Calculated results with some random noise added

The Al_Hf-S_O pair in monoclinic HfO2 was studied in approximate HSE06 (remark: Al_Hf–S_O(+7) has rearranged away from the named sites; the host may rearrange around Al_Hf–S_O(+7); Al_Hf–S_O(+7) may not be converged; the host may rearrange around Al_Hf–S_O(+5); Al_Hf–S_O(+5) may not be converged; a level of Al_Hf–S_O may be missing), where its E_C − ε(+7/+5) equals 4.89 eV.

Si on In's site next to interstitial F in bixbyite In2O3 (Ia-3) was studied in approximate HSE06 (remark: the host may rearrange around Si_In–F_i(+1); Si_In–F_i(0) is lower with its parts further apart; Si_In–F_i can rearrange into a lower defect), where its +1/0 transition level relative to the CBM (downward) equals 1.48 eV.